Approximate values from a learned model for real and hypothetical materials (not first-principles results)

Calculations on Ni₂B₁₀H₁₀ (P6₄22, no. 181) with ML-r2SCAN yield a maximum energy harvesting figure of merit of 0.26 GPa.

Calculations on BaPdMgBi₂ (P2₁/m, no. 11) with ML-r2SCAN+rVV10 yield an imaginary dielectric function ε2 (interband only) at 1.5 eV of 8.2.

Calculations on La₂ScTc₂PdRh (Cc, no. 9) with ML-r2SCAN yield a daylight transmission at 10 nm thickness of 18.8 %.

Calculations on K₁₆YNp₃Se₂₀ (P2/c, no. 13) with ML-r2SCAN+rVV10 shifted to the HSE06 gap yield a predicted blueshift of the absorption onset from the bandgap of 0.052 eV.